Estimates, from a fitted model

For each compound: ML-estimated band gap [eV]; ML-estimated coefficient of thermal conductivity [W/(m K)]; ML-estimated enthalpy of formation [eV atom⁻¹]; ML-estimated Debye temperature θ_D [K]
Zr0.4Ir0.6Se2: 0.94, 6.8, -0.79, 200
Ni0.53Sr0.47TiO3: 2.42, 2.39, -2.89, 540
SrZrZnSe4: 1.77, 0.91, -1.56, 230
AgInGeS4: 2.58, 0.91, -0.54, 220
Sm2CdSe2O2: 2.50, 2.33, -2.55, 250
SmTlTe2: 0.91, 0.92, -1.18, 150
Ho3Ni2Ga3O12: 2.75, 3.63, -2.67, 480
CaMgH4: 3.96, 5.6, -0.43, 600
Sb0.1Al0.06Cd0.9Te0.94: 1.35, 1.20, -0.47, 160
Fm-3m Ba2LuPO6: 5.76, 3.43, -3.35, 450
CuGa0.86In0.14S2: 2.27, 3.97, -0.72, 340
Ba0.92Eu0.08ZrO3: 4.00, 4.67, -3.69, 520
K2NaBiI6: 1.87, 0.318, -1.07, 120
Na2Al4Se7: 3.25, 1.47, -1.19, 210
Te0.85Se0.15: 0.52, 1.29, -0.04, 150
MnTe4AlIn: 1.73, 1.58, -0.51, 180
AgHg10GaIn4Se18: 0.92, 0.68, -0.38, 150
YP3(BaO4)3: 7.07, 1.83, -3.31, 390
Nd3GaCuO7: 2.35, 2.42, -2.96, 390
ZrNF (zirconium nitride fluoride): 3.14, 6.5, -2.80, 510
SnS0.8O0.2: 1.17, 1.10, -0.67, 220
Al3AsCa4Nb2O16: 4.18, 1.73, -3.11, 490
La2CaAl2O7: 5.37, 3.52, -3.64, 570
Al0.94Ga0.06N: 5.84, 38.4, -1.59, 920